The following values are all machine-learning estimates of the named functional's results, rather than calculations or measurements. Some random noise has been added.

The value we adopt for the surrogate HSE06 binding energy (positive if they attract) (between neutral defects) of Mo on Si's site next to O on Si's site in diamond cubic Si (Fd-3m) is 1.99 eV.
For a system consisting of H on Ge's site next to Zr on Ge's site in zinc-blende SiGe (F-43m, an ordered alloy), the surrogate HSE06 binding energy of the complex (> 0 is attractive) for neutral defects is 1.98 eV.
Surrogate r²SCAN puts the segregation energy per dopant atom for P substituting for Si placed at the CuS2-on-Si(110) interface (remark: an idealized interface) at -0.8 eV.
For a single W interstitial at the interface of V3B2 on Si(111) (remark: an idealized interface), surrogate r²SCAN gives the interfacial dopant segregation energy as -2.88 eV.
For the Sb-on-Si substitution where TiRu (relaxed from COD 1537946) meets Si(001) (remark: an idealized interface), the interfacial segregation energy at the surrogate r²SCAN level of theory is -0.5 eV.
Property: pairing energy (isolated defects minus complex) for neutral pair from neutral constituents; system: a complex of a Be substitutional and a Mg substitutional (Be_Si–Mg_Si) in Si (silicon); surrogate HSE06 value: about 1.62 eV.
What does surrogate r²SCAN give for the segregation energy (best interface site versus semiconductor bulk, negative values favour pile-up) of a substitutional Al atom at the buried interface of Sc2Pt-covered Si(001) (remark: an idealized interface)? -1.15 eV.
With exchange and correlation described by surrogate HSE06, the binding energy (positive if they attract) (between neutral defects) for B replacing Ga adjacent to S replacing N in GaN is about 1.8 eV.
The surrogate r2SCAN+rVV10 result for the relaxed separation work of Cu(001) on CaF2(111) (fluorite type) with 1/3 ML of B where the two meet (remark: this method failed a lab check: a work of adhesion's change between two substrates) is 0.56 J/m^2.
Method: surrogate r²SCAN; property: interfacial dopant segregation energy; structure: the Yb3Ge5/Si(111) heterointerface hosting the Al_i defect (remark: an idealized interface); value: -1.6 eV.
System: the Mo-Bi pair (Mo_i–Bi_P) in indium(III) phosphide (InP); functional: surrogate HSE06; binding energy of the complex (neutral defects, > 0 is attractive): 0.28 eV.
The overall cluster binding energy (all species neutral, positive when more stable than the fully separated parts) obtained with surrogate HSE06 for a complex of one vacancy and two Be and one P on adjoining lattice sites in diamond cubic Si (Fd-3m) is 4.5 eV.
